Neural-network predictions.

With ML-r2SCAN with HSE06's shift, we obtain for amorphous lanthanum aluminum zirconium strontium oxide (La0.7Al0.14Zr0.12Sr0.04O1.54) (remark: a learned potential made the glass; this method failed a lab check) an estimated Tauc optical gap of 5.14 eV.
With ML-r2SCAN with HSE06's shift, we obtain for amorphous zirconium yttrium titanium oxide (Zr0.55Y0.24Ti0.21O1.88) (remark: a learned potential made the glass; this method failed a lab check) an estimated Tauc optical gap of 4.48 eV.
With ML-r2SCAN with HSE06's shift, we obtain for a-Ge-Se-Si (36 at.% Se and 25 at.% Si, balance Ge) (remark: a learned potential made the glass; this method failed a lab check) an estimated Tauc optical gap of 0.95 eV.
Calculations on amorphous zirconium titanium barium oxide (Zr0.58Ti0.37Ba0.05O1.95) with ML-r2SCAN with HSE06's shift (remark: a learned potential made the glass; this method failed a lab check) yield an estimated Tauc optical gap of 4.36 eV.
Calculations on a-S-Sb-Te-Ge (21 at.% Sb, 15 at.% Te and 12 at.% Ge, balance S) with ML-r2SCAN with HSE06's shift (remark: a learned potential made the glass; this method failed a lab check) yield an estimated Tauc optical gap of 1.49 eV.
With ML-r2SCAN with HSE06's shift, we obtain for amorphous In70Mo18Y12 oxide (remark: a learned potential made the glass; this method failed a lab check) an estimated Tauc optical gap of 3.27 eV.
With ML-r2SCAN with HSE06's shift, we obtain for a-Te-In-S (26 at.% In and 23 at.% S, balance Te) (remark: a learned potential made the glass; this method failed a lab check) an estimated Tauc optical gap of 0.83 eV.
With ML-r2SCAN with HSE06's shift, we obtain for amorphous lanthanum titanium tantalum germanium oxide (La0.45Ti0.22Ta0.16Ge0.17O1.855) (remark: a learned potential made the glass; this method failed a lab check) an estimated Tauc optical gap of 4.70 eV.
With ML-r2SCAN with HSE06's shift, we obtain for a-Se-As-Ga-Ge (22 at.% As, 22 at.% Ga and 13 at.% Ge, balance Se) (remark: a learned potential made the glass; this method failed a lab check) an estimated Tauc optical gap of 1.24 eV.
With ML-r2SCAN with HSE06's shift, we obtain for a-Hf23Zn8.6Ti7.4O43.9N17.1 (remark: a learned potential made the glass; this method failed a lab check) an estimated Tauc optical gap of 3.34 eV.
Calculations on amorphous Ta45As24W23Nb8 oxide with ML-r2SCAN with HSE06's shift (remark: a learned potential made the glass; this method failed a lab check) yield an estimated Tauc optical gap of 4.20 eV.
With ML-r2SCAN with HSE06's shift, we obtain for a-Ge-Se-Te (30 at.% Se and 24 at.% Te, balance Ge) (remark: a learned potential made the glass; this method failed a lab check) an estimated Tauc optical gap of 0.61 eV.